# A fitted model's guesses for known or invented materials (not calculations)

Within ML-r2SCAN+rVV10 with HSE06 band edges, tetragonal AgLaOS(001) deposited on mullite-type Bi2Al4O9(010) is found to have a conduction band offset of AgLaOS with respect to Bi2Al4O9 of 0.49 eV.

cubic CdTe(110) deposited on chalcopyrite CuInTe2(001) was studied in ML-r2SCAN+rVV10 with HSE06 band edges, where its conduction band offset of CdTe with respect to CuInTe2 equals -0.01 eV.

C2/m Ga4GeO8(20-1) on Pnma MoO3(100) was studied in ML-r2SCAN+rVV10 with HSE06 band edges, where its conduction band offset of Ga4GeO8 with respect to MoO3 equals 0.83 eV.

Fm-3m SrO(100) on Fm-3m SnF3(100) was studied in ML-r2SCAN+rVV10 with HSE06 band edges, where its conduction band offset of SrO with respect to SnF3 equals 1.35 eV.

Within ML-r2SCAN+rVV10 with HSE06 band edges, rock-salt NaH(100) deposited on tetragonal Bi2O2Se(101) is found to have a conduction band offset of NaH with respect to Bi2O2Se of 3.08 eV.

orthorhombic ScAlN2(110) [wurtzite (10-10)] deposited on tetragonal CuBSe2(110) was studied in ML-r2SCAN+rVV10 with HSE06 band edges, where its conduction band offset of ScAlN2 with respect to CuBSe2 equals 0.49 eV.

Within ML-r2SCAN+rVV10 with HSE06 band edges, P42/mnm MgF2(101) on P3121 Se(10-10) is found to have a conduction band offset of MgF2 with respect to Se of 3.20 eV.

Within ML-r2SCAN+rVV10 with HSE06 band edges, hexagonal Si3N4(10-10) deposited on chalcopyrite CuAlTe2(001) is found to have a conduction band offset of Si3N4 with respect to CuAlTe2 of 2.09 eV.

trigonal AgScSe2(10-12) deposited on triclinic In4Sn3O12(001) was studied in ML-r2SCAN+rVV10 with HSE06 band edges, where its conduction band offset of AgScSe2 with respect to In4Sn3O12 equals 1.50 eV.

Within ML-r2SCAN+rVV10 with HSE06 band edges, monoclinic Gd3BiO3(100) deposited on orthorhombic Bi2SiO5(100) (remark: 4f levels left out) is found to have a conduction band offset of Gd3BiO3 with respect to Bi2SiO5 of 0.55 eV.

cubic InSb(100) deposited on zircon-type TaBO4(100) was studied in ML-r2SCAN+rVV10 with HSE06 band edges, where its conduction band offset of InSb with respect to TaBO4 equals -0.76 eV.

F-43m NdPdBi(100) on P-4m2 InGaAs2(001) [zincblende (100)] was studied in ML-r2SCAN+rVV10 with HSE06 band edges (remark: 4f levels left out), where its conduction band offset of NdPdBi with respect to InGaAs2 equals 0.30 eV.

Within ML-r2SCAN+rVV10 with HSE06 band edges, R-3c Ga2O3(10-11) on P63mc BeO(11-20), fit 2 is found to have a conduction band offset of Ga2O3 with respect to BeO of -4.75 eV.

Within ML-r2SCAN+rVV10 with HSE06 band edges, F-43m BN(110) on P-4m2 Ga2AsP(100) [zincblende (110)] is found to have a conduction band offset of BN with respect to Ga2AsP of 1.73 eV.

paraelectric BaAl2O4(0001) deposited on GeO2(10-10) (P3221) was studied in ML-r2SCAN+rVV10 with HSE06 band edges, where its conduction band offset of BaAl2O4 with respect to GeO2 equals 1.08 eV.

rhombohedral CaCN2(01-12) deposited on pyroxene-type BiGaO3(001) was studied in ML-r2SCAN+rVV10 with HSE06 band edges, where its conduction band offset of CaCN2 with respect to BiGaO3 equals 2.65 eV.

Within ML-r2SCAN+rVV10 with HSE06 band edges, orthorhombic BaTiO3(100) deposited on kesterite Cu2ZnGeTe4(001) is found to have a conduction band offset of BaTiO3 with respect to Cu2ZnGeTe4 of 0.50 eV.

Within ML-r2SCAN+rVV10 with HSE06 band edges, cubic NaCl(100) deposited on orthorhombic TiP2S6(100) is found to have a conduction band offset of NaCl with respect to TiP2S6 of 3.51 eV.

P-4m2 Ga2AsP(100) [zincblende (110)] on Immm RbO(001) was studied in ML-r2SCAN+rVV10 with HSE06 band edges, where its conduction band offset of Ga2AsP with respect to RbO equals -2.12 eV.

Within ML-r2SCAN+rVV10 with HSE06 band edges, cubic InSb(100) deposited on half-Heusler NbFeSb(110) is found to have a conduction band offset of InSb with respect to NbFeSb of -0.83 eV.

Within ML-r2SCAN+rVV10 with HSE06 band edges, trigonal Ge2Sb2Te5(0001) deposited on cubic BaF2(110), lattice match 2 is found to have a conduction band offset of Ge2Sb2Te5 with respect to BaF2 of -4.67 eV.

cubic La2Hf2O7(110) deposited on sulvanite-type Cu3VSe4(110) was studied in ML-r2SCAN+rVV10 with HSE06 band edges, where its conduction band offset of La2Hf2O7 with respect to Cu3VSe4 equals 1.88 eV.

cubic KBr(100) deposited on monoclinic Al2O3(100) was studied in ML-r2SCAN+rVV10 with HSE06 band edges, where its conduction band offset of KBr with respect to Al2O3 equals -0.20 eV.

R-3m MgCN2(01-12) on P4mm BaTiO3(210) was studied in ML-r2SCAN+rVV10 with HSE06 band edges, where its conduction band offset of MgCN2 with respect to BaTiO3 equals 2.42 eV.